Estimated by a model fitted to DFT

Task: estimate the ML-estimated r²SCAN+rVV10 result for HfB2 (11-20) (P6/mmm) on a ScS (100) (Fm-3m) substrate.
Answer: work of separation 2.26 J/m2

Q: What does ML-estimated r²SCAN+rVV10 give for MgPd (111) (Pm-3m) on a GaAs (110) (F-43m) substrate (remark: this method failed a lab check: work of separation)?
A: The work of separation is 1.62 J/m2.

Task: estimate the ML-estimated r²SCAN+rVV10 result for Cu2SiS3 (010) (Cc) on a SnSe (111) (Cmcm) substrate.
Answer: work of separation 0.39 J/m2

Q: What does ML-estimated r²SCAN+rVV10 give for Hf2Te (001) (C2/m) on a VIr3 (100) (Pm-3m) substrate?
A: The work of separation is 2.87 J/m2.

Task: estimate the ML-estimated r²SCAN+rVV10 result for Cr (111) (Im-3m) on a BeTe (111)B (F-43m) substrate (remark: this method failed a lab check: work of separation).
Answer: work of separation 2.04 J/m2

Q: What does ML-estimated r²SCAN+rVV10 give for MoSi2 (110) (I4/mmm) on a TaN (10-11) (P-6m2) substrate?
A: The work of separation is 4.29 J/m2.

Task: estimate the ML-estimated r²SCAN+rVV10 result for P63/mcm Hf5Ge3(10-10) on F-43m ScPtSb(110) (remark: this method failed a lab check: work of separation).
Answer: work of separation 3.07 J/m2

Q: What does ML-estimated r²SCAN+rVV10 give for Sr3Ti2O7 (001) (I4/mmm) on an AgScSe2 (10-14) (P-3m1) substrate?
A: The work of separation is 0.86 J/m2.

Task: estimate the ML-estimated r²SCAN+rVV10 result for Pt3Si (10-1) (C2/m) on a Zr5Te4 (100) (I4/m) substrate.
Answer: work of separation 1.71 J/m2

Task: estimate the ML-estimated r²SCAN+rVV10 result for ZnS (10-10) (P6_3mc) [4H polytype] on a Zr2N2S (0001) (P6_3/mmc) substrate.
Answer: work of separation 1.16 J/m2

Task: estimate the ML-estimated r²SCAN+rVV10 result for Cu3Al (001) (Pmmn) on an As2Te3 (100) (C2/m) substrate (remark: this method failed a lab check: work of separation).
Answer: work of separation 1.03 J/m2

Q: What does ML-estimated r²SCAN+rVV10 give for MgPd (110) (Pm-3m) on a TmAu (110) (Pm-3m) substrate?
A: The work of separation is 2.32 J/m2.

Task: estimate the ML-estimated r²SCAN+rVV10 result for Ru2B3 (10-11) (P6_3/mmc) on a PtGeSe (010) (Pca2_1) substrate (remark: this method failed a lab check: work of separation).
Answer: work of separation 1.89 J/m2

Task: estimate the ML-estimated r²SCAN+rVV10 result for Zr2InN (0001) (P6_3/mmc) on a Rb2S (111) (Fm-3m) substrate (remark: this method failed a lab check: work of separation).
Answer: work of separation 0.36 J/m2

Q: What does ML-estimated r²SCAN+rVV10 give for Pmmn Cu3Al(021) on I4/mcm Hf2Ge(211)?
A: The work of separation is 3.27 J/m2.

Q: What does ML-estimated r²SCAN+rVV10 give for Mo3Si (110) (Pm-3n) on a Si (110) (Fd-3m) substrate (remark: this method failed a lab check: work of separation)?
A: The work of separation is 3.99 J/m2.